# ML estimates

Formula; Space group; System; Method; Ionization energy [eV]
orthorhombic CaB3S6H; Pna21; (110) surface, from the bulk band edges; ML-r2SCAN; 6.6
tetragonal WSnSrBaO6; I4/m; (100) surface, from the bulk band edges; ML-HSE06; 4.8